Rough figures, taken from calculations and perturbed at random

* 4H-SiC, complex of a F atom occupying a C site and a P atom occupying a Si site: approximate HSE06 +1/0 level relative to the VBM 2.28 eV
* diamond cubic Si [Fd-3m], O_i interstitial beside a N atom at an interstitial site: approximate HSE06 pair binding energy at total charge +1 1.95 eV